In place of calculations or measurements, all entries below give a machine-learned model's estimate of what the named method would yield. Some random noise has been added.

ML-r2SCAN+rVV10 interfacial work of separation for the CuAu(101)/Zr-ended aluminium diboride-type ZrB2(0001) junction incorporating 6.4 atoms of S per square nanometre (remark: this method has passed no lab check, and failed one on pairs that react): 1.2 J/m2.
The ML-HSE06 result for the pair binding energy of an interstitial H atom adjacent to the Mo-on-Ce substitution in fluorite CeO2 (remark: all defects neutral) is 1.5 eV.
The ML-HSE06 value of the pairwise binding energy for a pair of adjacent defects in monolayer MoSe2 comprising Y substituting for Mo and Sr on the Mo sublattice (remark: all defects neutral) is about 0.8 eV.
For the complex formed when a single Cl interstitial joins a vacancy decorated with two Ga on adjacent substitutional sites in silicon (remark: all defects neutral), the incremental interstitial binding energy expected from ML-HSE06 is about 4.9 eV.
Method: ML-r2SCAN; property: dopant segregation energy; structure: C on the Ge sublattice placed at the Ta (bcc)-on-Ge(001) interface (remark: an idealized interface); value: -1.5 eV.
